Machine-learning estimates, not calculations

| crystal | symmetry | case | method | remark | result |
|---|---|---|---|---|---|
| 4H-SiC | - | complex of a Cl atom occupying a C site and F substituting for C | ML-HSE06 | shallow levels aren't counted | +1/0 charge-state transition energy above the VBM 2.46 eV |
| α-quartz SiO2 | P3221 | Cu on Si's site next to Mg on Si's site | estimated HSE06 | shallow levels aren't counted | ε(0/-1) − E_V 1.94 eV |
| baddeleyite (ZrO2) | - | single W atom replacing Zr adjacent to one F atom in an interstitial position | ML-predicted HSE06 | shallow levels aren't counted | transition level above valence band (0/-1) 3.81 eV |
| baddeleyite-type HfO2 | - | N occupying one O site in the first coordination shell of K at a site normally held by Hf | ML-HSE06 | shallow levels aren't counted | +2/+1 charge-state transition energy above the VBM 1.52 eV |
| rock-salt MgO | - | Te on O's site next to interstitial H | estimated HSE06 | shallow levels aren't counted | E(+1/-1) − E_VBM 4.97 eV |
| zinc-blende BAs | - | Mg on B's site next to Re on B's site | ML-estimated HSE06 | shallow levels aren't counted | energy of the +1/0 transition above the valence band top 0.94 eV |
| zinc-blende InP | - | nearest-neighbor pair of a copper atom at an interstitial site and phosphorus replacing an indium atom | ML-HSE06 | shallow levels aren't counted | transition level above valence band (+3/+1) 0.39 eV |
| zinc-blende GaAs | - | Ga_As-Li_Ga complex | estimated HSE06 | shallow levels aren't counted | energy of the +1/0 transition above the valence band top 0.28 eV |
| α-GaN | - | Be_Ga-Mo_Ga pair | ML-HSE06 | shallow levels aren't counted | transition level above valence band (+1/0) 1.99 eV |
| rutile SnO2 | P42/mnm | N_O-Sr_Sn pair | estimated HSE06 | shallow levels aren't counted | ε(+2/+1) − E_V 1.31 eV |
| SiGe, ordered as zinc blende (the real alloy is random) | - | P occupying one Ge site as a nearest neighbour of a single O atom replacing Ge | ML-predicted HSE06 | shallow levels aren't counted | transition level above valence band (+2/+1) 0 eV |
| silicon | - | 1NN complex of one P atom in place of a host Si atom with a single C interstitial | ML-estimated HSE06 | shallow levels aren't counted | +1/0 level relative to the VBM 0.57 eV |
| A-La2O3 | - | interstitial O atom with Ti substituting for La as its nearest neighbour | ML-estimated HSE06 | shallow levels aren't counted | E(-2/-3) − E_VBM 4.66 eV |
| alpha-Al2O3 | - | interstitial Cu as a nearest neighbour of one Co atom in an interstitial position | estimated HSE06 | shallow levels aren't counted | +2/+1 level relative to the VBM 6.12 eV |
| rutile TiO2 | - | nearest-neighbour configuration of Ga at a site normally held by Ti and Sc at a site normally held by Ti | ML-predicted HSE06 | shallow levels aren't counted | transition level above valence band (+1/0) 0.27 eV |
| tetragonal GeO2 | - | Mn interstitial as a nearest neighbour of Al on the Ge sublattice | surrogate HSE06 | shallow levels aren't counted | +3/+2 ionization level above the VBM 0.91 eV |
| bixbyite Y2O3 | - | nearest-neighbor pair of an extra, interstitial Fe atom and Li substituting for Y | estimated HSE06 | shallow levels aren't counted | 0/-1 level, VBM-referenced 3.07 eV |
| Hf0.5Zr0.5O2 in hafnia's polar orthorhombic form, with Hf and Zr in alternate (001) planes | - | Sc_Hf-Ti_Zr complex | ML-estimated HSE06 | shallow levels aren't counted | -2/-3 thermodynamic level (from VBM) 5.32 eV |
| w-AlN | - | Mn_i defect paired with N at an interstitial site at nearest-neighbour distance | estimated HSE06 | shallow levels aren't counted | location of ε(-2/-3) above the valence band edge 5.23 eV |
| rhombohedral LaAlO3 | - | Sr on the La sublattice immediately neighbouring an interstitial Cu atom | ML-estimated HSE06 | shallow levels aren't counted | transition level for +2/+1 relative to the VBM 0.71 eV |
| bulk 2H-MoS2 | - | P_S substitutional defect as a nearest neighbour of the In-on-Mo substitution | ML-estimated HSE06 | shallow levels aren't counted | transition level above valence band (-1/-2) 0.52 eV |